Task: estimate the ML-r²SCAN+rVV10 result for C10H8AgClN2 (space group C2/c).
Answer: hole eff. mass 5 m_0

Task: estimate the ML-r2SCAN meta-GGA result for BaHf7RuO16 (space group P1).
Answer: hole eff. mass 16 m_0

Q: What does ML-r²SCAN+rVV10 give for In2H2PdCl8 (space group C2/m)?
A: The hole eff. mass is 4 m_0.

Task: estimate the ML-r2SCAN meta-GGA result for Sr2Pd3O8 (space group R-3m).
Answer: hole eff. mass 2.9 m_0

Task: estimate the ML-r2SCAN meta-GGA result for TiZr2Ba3O9 (space group P-3m1).
Answer: hole eff. mass 2.2 m_0

Q: What does ML-r2SCAN meta-GGA give for C12H8Cl2N2O5 (space group P-1)?
A: The hole eff. mass is 9 m_0.

Task: estimate the ML-r²SCAN+rVV10 result for ZnMgCaK2Te2Se2 (space group P2_1).
Answer: hole eff. mass 0.9 m_0

Task: estimate the ML-r2SCAN meta-GGA result for AsAlS2O8 (space group C2/m).
Answer: hole eff. mass 2.8 m_0

Task: estimate the ML-r²SCAN+rVV10 result for F18H18Cu3N18Na2O6 (space group P-1).
Answer: hole eff. mass 19 m_0

Task: estimate the ML-r2SCAN meta-GGA result for K2PoO6Ba6 (space group R-3).
Answer: hole eff. mass 1.5 m_0

Task: estimate the ML-r²SCAN+rVV10 result for Ce2NaRb3Te6 (space group C2/m).
Answer: hole eff. mass 3.0 m_0

Task: estimate the ML-r²SCAN+rVV10 result for CaRbCs2I5 (space group Cmc2_1).
Answer: hole eff. mass 4 m_0